Rough figures, taken from calculations and perturbed at random

monoclinic HfO2, silicon substituting for hafnium paired with interstitial nitrogen
functional: approximate HSE06
remark: N_i can rearrange into a lower defect
pair binding energy (Si_Hf(0) + N_i(+1) → Si_Hf–N_i(+1)): 1.77 eV